Learned estimates of DFT results for materials that may not exist (not calculations):

Ga5Rh4Co (P4/mmm, tetragonal)
functional: ML-r2SCAN meta-GGA
formation energy: -0.61 eV/atom

InBO3 (Cmcm), (010) surface, from the bulk band edges
functional: ML-r2SCAN+rVV10
ionization potential: 8.14 eV

Ca on amorphous Al2O3 with 2 O/nm² between them
functional: ML-r2SCAN meta-GGA
remark: a learned potential made the glass; this method failed a lab check
effective work function: 3.21 eV

Ag3CdSc2 (P4mm, tetragonal)
functional: ML-r2SCAN meta-GGA
predicted band gap: 0.00 eV

ordered Cs1.5Rb0.5CuP (Pm, monoclinic)
functional: ML-HSE06 hybrid DFT
predicted band gap: 1.51 eV

GaPtFeMn (F-43m, cubic)
functional: ML-r2SCAN meta-GGA
predicted band gap: 0.00 eV

AgFe2Au2Sb2 (R3m, rhombohedral)
functional: ML-r2SCAN meta-GGA
shear modulus: 18.5 GPa

melt-quenched amorphous Ga0.29Si0.11Sb0.1S0.5
functional: an ML model of a learned potential
density: 3.34 g/cm³

V3Al2O6 (Fddd, orthorhombic)
functional: ML-r2SCAN+U
shear modulus: 106 GPa

Sc2S2Se (R-3m, rhombohedral)
functional: ML-rev-vdW-DF2
predicted band gap: 1.02 eV

Ga8Co3ZnO16 (R3m, rhombohedral)
functional: ML-r2SCAN+U
formation energy: -1.98 eV/atom

MoNb5B12 (R-3m, rhombohedral), (11-23) facet
functional: ML-r2SCAN meta-GGA
work function: 4.50 eV

La2CeO5 (P1)
functional: ML-r2SCANh
static dielectric constant: 21.2

ordered Ba1.5SrCa0.5F7 (P21, monoclinic)
functional: ML-r2SCAN meta-GGA
hole mass: 12.8 m_e

RbMgVO4 (F-43m)
functional: ML-r2SCAN+U and HSE06
electronic permittivity: 2.52

TaTb3C4 (R-3m, rhombohedral), neutral C vacancy (V(C)), C-rich
functional: ML-r2SCAN meta-GGA
formation energy: -0.28 eV

Y4N2Te2Se (C2/m, monoclinic)
functional: ML-r2SCAN meta-GGA
electronic permittivity: 7.59

Ga2AsSb(001) with a ScPd overlayer
functional: ML-r2SCAN meta-GGA
interface energy: 0.05 J/m²

CdAg2GeTe2S2 (C2, monoclinic)
functional: ML-DD-r2SCANH with spin-orbit coupling
predicted band gap: 1.13 eV

interface of GaAs with AlP0.375Sb0.625, pseudomorphic on GaAs(001)
functional: ML-HSE06 + SOC
remark: this method failed a lab check
hole barrier from the first layer into the second: -0.30 eV

Al2Zn2La (I4/mmm, tetragonal)
functional: ML-r2SCAN meta-GGA
resistivity at 300 K: 13.8 μΩ cm

P-4m2 InGaSb2(001) [zincblende (100)] covered by Pmc21 InGaN2(100) [wurtzite (11-20)]
functional: ML-r2SCAN+rVV10
remark: this method failed a lab check
work of separation: 1.34 J/m²

In4Y3LaP2N6 (I4/mmm, tetragonal), (001) facet, from the bulk band edges
functional: ML-HSE06 hybrid DFT
ionization potential: 4.37 eV

Ru(10-10)/1L HfS2 contact
functional: ML-r2SCAN+rVV10 with HSE06 band edges
remark: this method failed a lab check
electron barrier: 0.56 eV